Within ML-r2SCAN, a ($\bar{1}$11)-oriented BiCd$_{8}$Mg$_{8}$P$_{31}$Sn$_{16}$ surface (space group P1) is found to have a surface energy of 0.7 J/m².
Within ML-r2SCAN, the CdZnTe$_{2}$(110)–PdAs$_{2}$ interface is found to have an interface energy of 0.9 J/m².
amorphous SiO2/HfO2 with an oxide layer of 75% Pr and 25% Sn was studied in ML-r2SCAN (remark: a learned potential made the glass; this method failed a lab check; the HfO2 is largely crystalline), where its threshold shift equals -0.49 V.
Within ML-r2SCAN, the 6H-SiC(0001)–YSn$_{3}$ interface is found to have an interface energy of 1.2 J/m².
Within ML-r2SCAN, amorphous Si76H24 at 1.936 g/cm³ (remark: a learned potential made the glass) is found to have a static dielectric constant of 12.
Within ML-r2SCAN+rVV10 with HSE06 band edges, P63/mmc MoTe2(0001) on I-42d CuBSe2(101) is found to have a valence offset (film less substrate) of -0.3 eV.
C8H8N6O3 (space group P-1) was studied in ML-r2SCAN+rVV10, where its shear modulus equals 7 GPa.
P31c Si3N4(10-10) on P-3m1 BaMg2Sb2(0001) was studied in ML-r2SCAN+rVV10 (remark: this method failed a lab check), where its work of separation equals 2.0 J/m².
Within ML-r2SCAN and r2SCAN+rVV10, Li$_{5}$MgNaTe$_{4}$ (space group C2/c) is found to have a static dielectric constant of 10.
Within an ML model of a dielectric-dependent hybrid + SOC, the BiScO$_{3}$/KNbO$_{3}$ interface on a (001) SrSnO$_{3}$ substrate (remark: this method failed a lab check) is found to have an electron barrier from the first layer into the second of -1.1 eV.
Within ML-r2SCAN, PtTe7O16 (space group C2/c) is found to have a formation energy of -1.0 eV per atom.
a (10$\bar{1}$2)-oriented GaLaSn surface (space group P6$_{3}$/mmc) was studied in ML-r2SCAN, where its work function equals 3.8 eV.
Within ML-r2SCAN, B$_{18}$TaTi$_{7}$ (space group P$\bar{6}$m2) is found to have a formation energy of -1.0 eV per atom.
Within an ML model of the study of a defect (r2SCAN+rVV10, against HSE06's band edges), Mn on Cu's site in Cu2InAlTe4 (space group I-4) (remark: further charges may be stable) is found to have a defect's formation energy in mid-gap, under the growth that favours it of 0.5 eV.
Ni$_{4}$Zn (space group I4/m) was studied in ML-r2SCAN+rVV10, where its shear modulus equals 86 GPa.
the SrTi$_{0.5}$Hf$_{0.5}$O$_{3}$/LaScO$_{3}$ interface on a (001) SrTiO$_{3}$ substrate was studied in an ML model of a dielectric-dependent hybrid + SOC (remark: this method failed a lab check), where its electron barrier from the first layer into the second equals 1.7 eV.
Within ML-HSE06, tetragonal spinel MnO$_{4}$V$_{2}$ (space group I4$_{1}$/amd) is found to have a predicted band gap of 2.3 eV.
AlSSe$_{2}$Y (space group Pnma) was studied in ML-r2SCAN+rVV10, where its bulk modulus equals 77 GPa.
Within ML-r2SCAN+rVV10, BaSrMgSbAs (space group Cmc21) is found to have a predicted band gap of 1.1 eV.
Within ML-r2SCAN, the (101) surface of TiZnGe (space group Pnma) is found to have a work function of 4.4 eV.
amorphous Ti77Ge23 oxide was studied in ML-r2SCAN+rVV10 (remark: a learned potential made the glass), where its Young's modulus equals 103 GPa.
Within an ML model of a dielectric-dependent hybrid + SOC, the Ca$_{0.5}$Sr$_{0.5}$SnO$_{3}$/NaNbO$_{3}$ interface on a (001) La$_{0.5}$Y$_{0.5}$ScO$_{3}$ substrate (remark: this method failed a lab check) is found to have a hole barrier from the first layer into the second of -0.8 eV.
Li on Ca's site in CaPbF4 (space group P4/mmm) was studied in ML-HSE06 (remark: further charges may be stable), where its transition level above valence band (0/-1) equals 0.7 eV.
O$_{11}$Sn$_{5}$Sr (space group Pnma) was studied in ML-r2SCAN, where its bulk modulus equals 143 GPa.
amorphous hafnium silicon aluminum zirconium oxide (Si/(Hf+Si+Al+Zr) = 0.32, Al/(Hf+Si+Al+Zr) = 0.21, Zr/(Hf+Si+Al+Zr) = 0.05) was studied in ML-r2SCAN+rVV10 (remark: a learned potential made the glass), where its density equals 5.7 g/cm³.
Within ML-r2SCAN, an isolated Pb impurity in wolfram (space group Im$\bar{3}$m) is found to have a heat of solution from its element of 3.6 eV.
Within ML-HSE06 + SOC, CdSe/In0.375Al0.5Ga0.125As on AlAs0.3125Sb0.6875(001) (remark: this method failed a lab check) is found to have an electron barrier from the first layer into the second of 0.5 eV.
Within ML-r2SCAN, crystalline Nb3TaC4 on amorphous HfO2 (remark: a learned potential made the glass) is found to have a unrelaxed work of separation of 1.7 J/m².
Within ML-r2SCAN, a (210)-oriented terbium tetraboride surface (space group P4/mbm) is found to have a work function of 3.8 eV.
Within ML-r2SCAN, amorphous Sc-La-O (cation ratio Sc:La = 89:11) (remark: a learned potential made the glass) is found to have a formation energy of -3.4 eV/atom.
amorphous lutetium hafnium zirconium oxide (Hf/(Lu+Hf+Zr) = 0.27, Zr/(Lu+Hf+Zr) = 0.18) was studied in ML-r2SCAN+rVV10 (remark: a learned potential made the glass), where its Young's modulus equals 131 GPa.
Within ML-r2SCAN+rVV10, Tl(0001) on In2O3(11−20) (corundum structure) (remark: this method failed a lab check) is found to have a work of separation of 0.9 J/m².